# Predictions of a model fitted to DFT for real and hypothetical materials (not simulated directly)

Calculations on 2L-TiSe2 with ML-r2SCAN+rVV10 (remark: this method failed a lab check) yield an ideal work of separation of 0.329 J/m2. Calculations on bilayer BiFeCl5 with ML-r2SCAN+rVV10 (remark: this method failed a lab check) yield an ideal work of separation of 0.208 J/m2.